Estimates for ideal, clean interfaces

Q: What does surrogate r2SCAN+rVV10 give for cubic LaCd(111) covered by D019 Ti3Al(10-10)?
A: The work of separation is 2.62 J/m2.

Task: estimate the surrogate r2SCAN+rVV10 result for tetragonal Sr3Ti2O7(001) covered by tetragonal CoSn2(110) (remark: this method failed a lab check: work of separation).
Answer: work of separation 0.82 J/m2

Task: estimate the surrogate r2SCAN+rVV10 result for orthorhombic TiSi(110) covered by monoclinic MoO2(10-1).
Answer: work of separation 2.18 J/m2

Q: What does surrogate r2SCAN+rVV10 give for tetragonal TaMoN(001) covered by orthorhombic PtGe(001)?
A: The work of separation is 1.63 J/m2.

Q: What does surrogate r2SCAN+rVV10 give for wurtzite-derived Zn2PN3(100) covered by hexagonal YB2(10-11) (remark: this method failed a lab check: work of separation)?
A: The work of separation is 1.71 J/m2.

Task: estimate the surrogate r2SCAN+rVV10 result for tetragonal TiAl(001) covered by tetragonal NbPd3(101).
Answer: work of separation 4.44 J/m2

Q: What does surrogate r2SCAN+rVV10 give for AgMg(110)/V-terminated V3Si(001) (remark: this method has passed no lab check, and failed one on pairs that react)?
A: The work of separation is 2.42 J/m2.

Q: What does surrogate r2SCAN+rVV10 give for Fm-3m NbN(100) on I4/mmm Ba2SnO4(001) (remark: this method failed a lab check: work of separation)?
A: The work of separation is 0.73 J/m2.

Task: estimate the surrogate r2SCAN+rVV10 result for monoclinic LaTaO4(001) covered by tetragonal Sr2TiO4(001).
Answer: work of separation 1.11 J/m2

Q: What does surrogate r2SCAN+rVV10 give for Pm-3m BaSnO3(100) on Fm-3m Li2Se(110)?
A: The work of separation is 1.34 J/m2.

Task: estimate the surrogate r2SCAN+rVV10 result for orthorhombic Ru2Si(001) covered by tetragonal WSi2(110).
Answer: work of separation 4.13 J/m2

Task: estimate the surrogate r2SCAN+rVV10 result for tetragonal ZrAl3(101) covered by orthorhombic Nb5B6(010).
Answer: work of separation 4.17 J/m2

Task: estimate the surrogate r2SCAN+rVV10 result for I4/mmm TiH2(101) on P63/mmc V2AlC(10-10).
Answer: work of separation 1.9 J/m2

Task: estimate the surrogate r2SCAN+rVV10 result for cubic ThN(111) covered by A15 Nb3Te(111).
Answer: work of separation 2.92 J/m2

Task: estimate the surrogate r2SCAN+rVV10 result for cubic Ca3BiN(110) covered by tetragonal Hf2Si(211) (remark: this method failed a lab check: work of separation).
Answer: work of separation 1.14 J/m2

Q: What does surrogate r2SCAN+rVV10 give for tetragonal BAsO4(100) covered by orthorhombic Cu3Ge(100) (remark: this method failed a lab check: work of separation)?
A: The work of separation is 0.38 J/m2.

Q: What does surrogate r2SCAN+rVV10 give for A15 Nb3Au(111) covered by hexagonal AuSn(0001)?
A: The work of separation is 3.48 J/m2.

Task: estimate the surrogate r2SCAN+rVV10 result for monoclinic Pd5B2(100) covered by cubic Mo3Ga(110).
Answer: work of separation 4.19 J/m2

Q: What does surrogate r2SCAN+rVV10 give for γ-Ni(100) covered by tetragonal TiAl3(112)?
A: The work of separation is 4.39 J/m2.

Q: What does surrogate r2SCAN+rVV10 give for Fd-3m YIr2(100) on P4/nmm ZrSiS(001)?
A: The work of separation is 1.88 J/m2.

Q: What does surrogate r2SCAN+rVV10 give for cubic YMg(110) covered by tetragonal Y2BiO2(101)?
A: The work of separation is 1.63 J/m2.

Q: What does surrogate r2SCAN+rVV10 give for cubic SnTe(111) covered by hexagonal MgTe(10-10)?
A: The work of separation is 0.53 J/m2.

Q: What does surrogate r2SCAN+rVV10 give for Im-3m Na(100) on P63/mmc Tc(0001)?
A: The work of separation is 1.36 J/m2.

Task: estimate the surrogate r2SCAN+rVV10 result for cubic AgCl(100) covered by tetragonal CuInSe2(110).
Answer: work of separation 0.59 J/m2

Task: estimate the surrogate r2SCAN+rVV10 result for cubic IrP3(110) covered by hexagonal MgB2(0001) (remark: this method failed a lab check: work of separation).
Answer: work of separation 2.71 J/m2

Q: What does surrogate r2SCAN+rVV10 give for Pm-3n Nb3Au(100) on Pm-3n Nb3Sn(100)?
A: The work of separation is 4.79 J/m2.

Task: estimate the surrogate r2SCAN+rVV10 result for Ag(111)/ZnF2(110) (remark: this method failed a lab check: a work of adhesion's change between two substrates).
Answer: work of separation 0.59 J/m2

Q: What does surrogate r2SCAN+rVV10 give for orthorhombic CaBr2(010) covered by hexagonal WN(10-10) (remark: this method failed a lab check: work of separation)?
A: The work of separation is 0.27 J/m2.

Task: estimate the surrogate r2SCAN+rVV10 result for Fm-3m Pt(100) on P-3m1 SrZn2P2(10-11) (remark: this method failed a lab check: work of separation).
Answer: work of separation 2.37 J/m2

Task: estimate the surrogate r2SCAN+rVV10 result for α-BaCu2Se2(001) covered by rhombohedral La4Ti3O12(0001).
Answer: work of separation 0.9 J/m2

Task: estimate the surrogate r2SCAN+rVV10 result for P63/mmc Ti(10-11) on I4/mmm Ba2ZrO4(110) (remark: this method failed a lab check: work of separation).
Answer: work of separation 1.91 J/m2

Q: What does surrogate r2SCAN+rVV10 give for cubic ScN(100) covered by cubic LaSb(100) (remark: this method failed a lab check: work of separation)?
A: The work of separation is 0.85 J/m2.